MnSr$_2$O$_2$Se$_2$ (space group R32)
functional: ML-DFT (r2SCAN)
ω$_{max}$: 661 cm-1

AlNi$_8$ intermetallic (space group I4/mmm)
functional: ML-DFT (r2SCAN)
absorptive part of the interband relative permittivity at 1.5 eV: 28.0

strontium calcium magnesium arsenide SrCaMgAs$_2$ (space group Cmc2$_1$)
functional: ML-r2SCAN+rVV10 and r2SCAN
(e$_{31}$,f²/ε)_max: 5.17 GPa

GaZr$_4$BSe$_2$ (space group P4$_2$/mmc)
functional: ML-DFT (r2SCAN)
CIELAB lightness L*: 72.3

cesium vanadium oxide Cs$_3$V$_5$O$_{14}$ (space group P31m)
functional: ML-r2SCAN shifted to the HSE06 gap
estimated energy difference ΔE (absorption onset minus band gap): 0.121 eV

Dy$_2$GaNi$_2$Pd intermetallic (space group Cmcm)
functional: ML-DFT (r2SCAN)
interband ε$_2$ averaged over 800–2500 nm: 40.4

Ba$_3$Sn$_4$Bi intermetallic (space group Cmcm)
functional: ML-r2SCAN+rVV10
absorptive part of the interband relative permittivity at 1.5 eV: 15.9

thallium lanthanum sulfide TlLaS$_2$ (space group R$\bar{3}$m), 300 K
functional: ML-r2SCAN+rVV10
frequency at which the normalised accumulated lattice thermal conductivity reaches 50%: 51.3 cm-1